Surrogate-model predictions

Task: estimate the estimated r2SCAN+rVV10 result for Pm-3m Sc3InN(100) on P4/mcc TaTe4(110).
Answer: W_sep 2.15 J m⁻²